# ML estimates for known or invented materials (not first-principles results)

Ti₃Mg/a-HfO₂
functional: ML-r²SCAN
remark: a learned potential made the glass; this method failed a lab check
effective work function: 3.4 eV

crystalline Ta3HfC4 on amorphous HfO2 with 7 O/nm² between them
functional: ML-r²SCAN
remark: a learned potential made the glass; this method failed a lab check
effective work function: 3.9 eV

Ti₃Ir/a-Al₂O₃
functional: ML-r²SCAN
remark: a learned potential made the glass; this method failed a lab check
effective work function: 3.7 eV

Pt₃Ta/a-Al₂O₃, with 2 interfacial O atoms per nm²
functional: ML-r²SCAN
remark: a learned potential made the glass; this method failed a lab check
effective work function: 5.0 eV

crystalline Y/a-ZrO₂
functional: ML-r²SCAN
remark: a learned potential made the glass; this method failed a lab check
effective work function: 3.5 eV

Ag₃Zr/a-Al₂O₃
functional: ML-r²SCAN
remark: a learned potential made the glass; this method failed a lab check
effective work function: 3.9 eV

largely disordered LuPt on amorphous Al2O3 with 7 O/nm² between them
functional: ML-r²SCAN
remark: a learned potential made the glass; this method failed a lab check
effective work function: 4.0 eV

largely disordered V₃Rh/a-HfO₂
functional: ML-r²SCAN
remark: a learned potential made the glass; this method failed a lab check
effective work function: 3.9 eV

crystalline Si₃Mo/a-Al₂O₃
functional: ML-r²SCAN
remark: a learned potential made the glass; this method failed a lab check
effective work function: 4.2 eV

Zn on amorphous HfO2 with 7 O/nm² between them
functional: ML-r²SCAN
remark: a learned potential made the glass; this method failed a lab check
effective work function: 4.4 eV

Pt3La on amorphous HfO2 with 2 O/nm² between them
functional: ML-r²SCAN
remark: a learned potential made the glass; this method failed a lab check
effective work function: 4.5 eV

Y₃Al/a-Al₂O₃
functional: ML-r²SCAN
remark: a learned potential made the glass; this method failed a lab check
effective work function: 3.4 eV

HfMo/a-Al₂O₃
functional: ML-r²SCAN
remark: a learned potential made the glass; this method failed a lab check
effective work function: 3.7 eV

crystalline Re/a-HfO₂, with 4.5 interfacial O atoms per nm²
functional: ML-r²SCAN
remark: a learned potential made the glass; this method failed a lab check
effective work function: 4.6 eV

crystalline Ti3Hf on amorphous Al2O3
functional: ML-r²SCAN
remark: a learned potential made the glass; this method failed a lab check
effective work function: 3.6 eV

crystalline HfNiC₂/a-HfSiO₄
functional: ML-r²SCAN
remark: a learned potential made the glass; this method failed a lab check
effective work function: 4.4 eV